Surrogate-model predictions

| Formula | Theory | Remark | Ideal work of separation [J m⁻²] |
|---|---|---|---|
| Ti3InN(111) on Nb5Si3(101) | ML-estimated r²SCAN+rVV10 | - | 3.9 |
| PdCu3(100) on CoGe(100) | ML-estimated r²SCAN+rVV10 | - | 3 |
| Sc2S3(001) on AlSb(100) | ML-estimated r²SCAN+rVV10 | - | 0.8 |
| Ibam Ti6Ge5(010) on Pm-3m YMg(110) | ML-estimated r²SCAN+rVV10 | - | 2.5 |
| Cd(0001) on top of Mo-terminated Mo3Si(001) | ML-estimated r²SCAN+rVV10 | this method has passed no lab check, and failed one on pairs that react | 2.2 |
| InBi(001) on Ti3SiC2(0001) | ML-estimated r²SCAN+rVV10 | - | 2.7 |
| LaSn3(111) on CaF2(111) | ML-estimated r²SCAN+rVV10 | this method failed a lab check: work of separation | 0.5 |
| hexagonal Co(0001) on CeO2(111) | ML-estimated r²SCAN+rVV10 | this method failed a lab check: work of separation | 2 |
| P63/mmc NiSb(0001) on C2/m Ni3Sn4(100) | ML-estimated r²SCAN+rVV10 | - | 2.9 |
| Pd(111) on Au(110) | ML-estimated r²SCAN+rVV10 | - | 2.9 |
| rock-salt NbN(100) on BaMg2As2(0001) | ML-estimated r²SCAN+rVV10 | this method failed a lab check: work of separation | 0.9 |
| ZrS(001) on Ba2SnO4(001) | ML-estimated r²SCAN+rVV10 | this method failed a lab check: work of separation | 0.4 |
| CuScS2(11-20) on tetragonal GeO2(100) | ML-estimated r²SCAN+rVV10 | - | 0.5 |
| P63/mmc Re(10-10) on Pm-3m MgAg(111) | ML-estimated r²SCAN+rVV10 | - | 2.9 |
| ScPt3(110) on Li3N(10-10) | ML-estimated r²SCAN+rVV10 | this method failed a lab check: work of separation | 2.4 |
| NdGa2(0001) on TaO2(110) | ML-estimated r²SCAN+rVV10 | - | 2.5 |
| Al(100) on KCuO2(010) | ML-estimated r²SCAN+rVV10 | this method failed a lab check: work of separation | 0.3 |
| Pm-3m LaB6(111) on Imma MgB7(001) | ML-estimated r²SCAN+rVV10 | this method failed a lab check: work of separation | 2.4 |
| BaAl2O4(0001) on t-ZrO2(100) | ML-estimated r²SCAN+rVV10 | - | 2.1 |
| ZrSi2(010) on Ir3Si4(100) | ML-estimated r²SCAN+rVV10 | - | 3.6 |
| Fm-3m Co2MnSi(111) on P63mc PbI2(0001) [4H polytype] | ML-estimated r²SCAN+rVV10 | this method failed a lab check: work of separation | 1 |
| Pm-3m HfIr3(111) on 4H SiC(11-20) | ML-estimated r²SCAN+rVV10 | this method failed a lab check: work of separation | 4.3 |
| SrSb2O6(10-11) on Ge(111) | ML-estimated r²SCAN+rVV10 | - | 1.5 |
| Pnma Co2Si(001) on C2/c Nb2O5(100) | ML-estimated r²SCAN+rVV10 | this method failed a lab check: work of separation | 1.5 |